According to ML-r2SCAN with HSE06's shift, melt-quenched amorphous BaO–HfO<sub>2</sub> (63 mol% BaO, 37 mol% HfO<sub>2</sub>) (remark: a learned potential made the glass; this method failed a lab check) has a refractive index at 633 nm of 1.915.

According to ML-r2SCAN with HSE06's shift, amorphous P60Zn18Sn14Ge8 oxide (remark: a learned potential made the glass; this method failed a lab check) has a refractive index at 633 nm of 1.644.

According to ML-r2SCAN with HSE06's shift, melt-quenched amorphous ZnO/SnO<sub>2</sub>-doped In<sub>2</sub>O<sub>3</sub> (14 mol% ZnO and 10.5 mol% SnO<sub>2</sub>) (remark: a learned potential made the glass; this method failed a lab check) has a refractive index at 633 nm of 2.157.

At the ML-r2SCAN with HSE06's shift level, amorphous Ta61Hf14Mg14Zr11 oxide (remark: a learned potential made the glass; this method failed a lab check) shows a refractive index at 633 nm of 2.081.

At the ML-r2SCAN with HSE06's shift level, melt-quenched amorphous Te<sub>0.77</sub>B<sub>0.23</sub>O<sub>1.54</sub>N<sub>0.23</sub> (remark: a learned potential made the glass; this method failed a lab check) shows a refractive index at 633 nm of 2.131.

According to ML-r2SCAN with HSE06's shift, melt-quenched amorphous BaO–Al<sub>2</sub>O<sub>3</sub>–SiO<sub>2</sub>–ZrO<sub>2</sub> (33.5 mol% BaO, 15.6 mol% Al<sub>2</sub>O<sub>3</sub>, 27.7 mol% SiO<sub>2</sub>, 23.1 mol% ZrO<sub>2</sub>) (remark: a learned potential made the glass; this method failed a lab check) has a refractive index at 633 nm of 1.748.

According to ML-r2SCAN with HSE06's shift, melt-quenched amorphous P<sub>2</sub>O<sub>5</sub>–La<sub>2</sub>O<sub>3</sub>–HfO<sub>2</sub> (33.3 mol% P<sub>2</sub>O<sub>5</sub>, 25.4 mol% La<sub>2</sub>O<sub>3</sub>, 41.3 mol% HfO<sub>2</sub>) (remark: a learned potential made the glass; this method failed a lab check) has a refractive index at 633 nm of 1.816.

According to ML-r2SCAN with HSE06's shift, amorphous Sb37Te27Nb18Ta18 oxide (remark: a learned potential made the glass; this method failed a lab check) has a refractive index at 633 nm of 2.106.

According to ML-r2SCAN with HSE06's shift, melt-quenched amorphous Sc<sub>0.61</sub>Al<sub>0.21</sub>Zr<sub>0.18</sub>O<sub>1.38</sub>N<sub>0.14</sub> (remark: a learned potential made the glass; this method failed a lab check) has a refractive index at 633 nm of 2.109.

At the ML-r2SCAN with HSE06's shift level, amorphous Sn69W24In7 oxide (remark: a learned potential made the glass; this method failed a lab check) shows a refractive index at 633 nm of 2.043.

According to ML-r2SCAN with HSE06's shift, melt-quenched amorphous TiO<sub>2</sub>–Lu<sub>2</sub>O<sub>3</sub>–B<sub>2</sub>O<sub>3</sub> (70.1 mol% TiO<sub>2</sub>, 16.9 mol% Lu<sub>2</sub>O<sub>3</sub>, 13 mol% B<sub>2</sub>O<sub>3</sub>) (remark: a learned potential made the glass; this method failed a lab check) has a refractive index at 633 nm of 2.125.

At the ML-r2SCAN with HSE06's shift level, melt-quenched amorphous Nb<sub>2</sub>O<sub>5</sub>–La<sub>2</sub>O<sub>3</sub>–Ta<sub>2</sub>O<sub>5</sub>–SiO<sub>2</sub> (70.8 mol% Nb<sub>2</sub>O<sub>5</sub>, 11.3 mol% La<sub>2</sub>O<sub>3</sub>, 6.6 mol% Ta<sub>2</sub>O<sub>5</sub>, 11.3 mol% SiO<sub>2</sub>) (remark: a learned potential made the glass; this method failed a lab check) shows a refractive index at 633 nm of 2.089.

According to ML-r2SCAN with HSE06's shift, melt-quenched amorphous BiO<sub>0.88</sub>N<sub>0.41</sub> (remark: a learned potential made the glass; this method failed a lab check) has a refractive index at 633 nm of 2.525.

At the ML-r2SCAN with HSE06's shift level, amorphous Ti64Te15Ta14Ga7 oxide (remark: a learned potential made the glass; this method failed a lab check) shows a refractive index at 633 nm of 2.292.

At the ML-r2SCAN with HSE06's shift level, melt-quenched amorphous BaO–HfO<sub>2</sub>–SiO<sub>2</sub> (63 mol% BaO, 25 mol% HfO<sub>2</sub>, 12 mol% SiO<sub>2</sub>) (remark: a learned potential made the glass; this method failed a lab check) shows a refractive index at 633 nm of 1.874.

At the ML-r2SCAN with HSE06's shift level, melt-quenched amorphous ZrO<sub>2</sub>–CaO (54 mol% ZrO<sub>2</sub>, 46 mol% CaO) (remark: a learned potential made the glass; this method failed a lab check) shows a refractive index at 633 nm of 1.997.